Wherever a method is named below, the value is a machine-learned estimate of what it would give, not a calculation or measurement. Some random noise has been added.

Next is one N atom in an interstitial position held at a dopant-vacancy complex of composition Te4V in diamond cubic silicon (Fd-3m) (remark: all defects neutral), where estimated HSE06 puts the incremental interstitial binding energy at about 0.97 eV.
Note that the estimated r2SCAN+rVV10 relaxed separation work for the Rh(111)/MgO(110) boundary decorated with Zr at 4.8 atoms per nm² (remark: this method failed a lab check: a work of adhesion's change between two substrates) is about 2.9 J/m².
With exchange and correlation described by estimated r²SCAN, the work of separation (relaxed separated slabs minus the joined interface, per unit area, with the impurity on its preferred side) for the Sr(001)-on-TiC(001) interface carrying 7.1 atoms of N per square nanometre (remark: not checked against measurements) is 1.4 J/m².
Next is the Cu interstitial located at the SiGe(001)/Yb3Ge5 boundary (remark: an idealized interface), where estimated r²SCAN puts the dopant segregation energy at -2.3 eV.
For the relaxed separation work for NiAl(110) in contact with VSi-terminated V3Si(001) across an interface containing 0.50 ML of B (remark: not checked against measurements), the estimated r²SCAN value is 3.0 J/m².
If you need the complex binding energy (energy cost of separating the pair) for neutral defects for a cobalt–barium defect pair (Co_i–Ba_Al) in rhombohedral AlLaO3, estimated HSE06 gives 4.3 eV.
Estimated r²SCAN interface segregation energy for the N_i defect at an interface site in the amorphous Nb2O5/Si(001) stack (remark: an idealized interface; a learned potential made the glass): -0.92 eV.
The value we adopt for the estimated HSE06 binding energy (neutral pair from neutral constituents, positive means attraction) of a defect pair of a vacant O site and Na incorporated on the Be sublattice (Va_{O}–Na_{Be}) in bromellite (BeO) is 6.69 eV.
[estimated r²SCAN] The segregation energy (energy change on moving the dopant from inside the semiconductor to its most stable interface site) for interstitial Co where Sc3Si5 (AlB2 type with ordered vacancies) meets Si(001) (remark: an idealized interface) is -2.38 eV.
When the scandium-selenium pair (Sc_Ge–Se_Ge) in zinc blende SiGe (ordered mixed crystal) is treated with estimated HSE06, the binding energy for neutral defects (energy released on pairing) is 1.6 eV.
